Output of a DFT surrogate for materials that may not exist (not calculations).

Crystal & Symmetry & Case & Functional & Remark & Result \\
\hline
C17H14AgClN2O5 & P21/m & - & ML-r2SCAN+rVV10 & - & hole mass 7.4 m_e \\
amorphous P61Si34Ge5 oxide & - & - & ML-r2SCAN+rVV10 & a learned potential made the glass & formation energy -2.45 eV/atom \\
SnAl$_2$O$_5$ & Cmcm & interstitial Cu & an ML model of the study of a defect (r2SCAN, against HSE06's band edges, with one trapped carrier's self-interaction removed) & further charges may be stable & defect's formation energy in mid-gap, under the growth that favours it 1.10 eV \\
Ce2Mg9InSb3P6 & I-4m2 & - & ML-HSE & - & predicted band gap 0.84 eV \\
Al$_{0.9}$Tb$_{0.1}$O$_{1.5}$–4H-SiC interface & - & - & ML-r2SCAN with hybrid band edges & a learned potential made the glass; this method failed a lab check; 4f levels left out & electron barrier 0.95 eV \\
amorphous Pd28Ge72 & - & - & ML-r2SCAN+rVV10 & a learned potential made the glass & formation energy 0.04 eV/atom \\
a-Si$_{16.5}$La$_{15.4}$Hf$_{3.9}$O$_{64.1}$ & - & - & ML-r²SCAN & a learned potential made the glass & static dielectric constant 13.9 \\
W$_5$Si$_3$ deposited on BeTe(110) & - & - & ML-r²SCAN & - & interface energy 1.81 J/m² \\